A fitted model's guesses for known or invented materials (not first-principles results):

[ML-HSE06] BaCaHgF8 [P21]: estimated band gap = 1.80 eV
[ML-HSE06] monoclinic Na3LiGa4Si8O24 [P2, #3]: estimated band gap = 6.52 eV
[ML-GW (G0W0@r²SCAN)] orthorhombic RbAsO3 [P212121, #19]: estimated band gap = 7.14 eV
[ML-HSE06] rhombohedral RbAuGe2Cl6 [R3, #146]: estimated band gap = 3.95 eV
[ML-HSE06] tetragonal MgZn6HgTe4Se4 [I-42m, #121]: estimated band gap = 1.87 eV
[ML-HSE06] triclinic Ge13H10CrO5S [P-1, #2]: estimated band gap = 1.74 eV
[ML-GW (G0W0@HSE06)] orthorhombic Ca2Ta2Te7 [Cmcm, #63]: estimated band gap = 0.40 eV
[ML-HSE06] trigonal Ca9Ge24N12O35 [P312, #149]: estimated band gap = 3.29 eV